Surrogate-model predictions

formula  system  method  remark  result
bulk hexagonal BN  extra Cr atom between lattice sites and substitutional Y on the B site on neighbouring sites  estimated HSE06  shallow levels aren't counted  position of the +1/0 level above the VBM 3.59 eV
monoclinic ZrO2  -6 state of Zn(Zr) diffusing via V(Zr)  ML-predicted r2SCAN  -  migration barrier 2.1 eV